{"formula": "Si18Sb8S74 glass (at.%)", "xc": "ML-hybrid DFT (HSE06)", "remark": "a learned potential made the glass", "predicted gap without tail states [eV]": 2.9}
{"formula": "HgZnSe2", "sg": "Pna21", "case": "F on Se's site, in the growth that favours it most", "xc": "ML-r²SCAN+rVV10 with HSE06 band edges", "remark": "further charges may be stable", "formation energy with Fermi level in mid gap [eV]": 0.8}
{"formula": "Si/Zn0.375Cd0.25Mg0.375S on ZnTe(110)", "xc": "ML-HSE06 + spin-orbit coupling", "remark": "this method failed a lab check", "hole barrier from the first layer into the second [eV]": 1.6}
{"formula": "Ge29Te34S37 glass (at.%)", "xc": "ML-r²SCAN with HSE06's shift", "remark": "a learned potential made the glass; this method failed a lab check", "predicted Tauc gap [eV]": 0.9}